formula; symmetry; system; method; remark; formation energy with Fermi level at valence band top (charge +2) [eV]
antimony trisulfide; Pnma; oxygen at the sulfur position, at the defect's most favorable μ limit; ML-r²SCAN+rVV10 with HSE06 band edges; further charges may be stable; 0.33
Bi4Zr3O12; P-1; zirconium self-interstitial, at the defect's most favorable μ limit; ML-r²SCAN with HSE06 band edges; further charges may be stable; -0.03
Mg3ZnTe4; P-43m; Te vacancy, in the growth that favours it most; ML-r²SCAN+rVV10 with HSE06 band edges; further charges may be stable; 0.08
GaSb; P63mc; interstitial Ga, in the growth that favours it most; ML-r²SCAN+rVV10 with HSE06 band edges; further charges may be stable; 1.69